These calculated values have been blurred a little, so none is exact

Within approximate HSE06, Y on the Hf sublattice and Mg substituting for Hf on neighbouring sites in monoclinic HfO2 (remark: the host may rearrange around Mg_Hf–Y_Hf(+2); the host may rearrange around Mg_Hf(+2); the host may rearrange around Y_Hf(+1)) is found to have a pair binding energy for a Fermi level at the host's own trapped hole's level of 1.03 eV.